Estimates from a network trained on simulations for real and hypothetical materials (not simulated directly):

With ML-DFT-r2SCAN, we obtain for Cs2Cu2VS4 (P-1) an estimated bandgap energy of 0.48 eV.
With ML-DFT-r2SCAN, we obtain for Hg2CdTe2Se (P3m1) an estimated bandgap energy of 0.00 eV.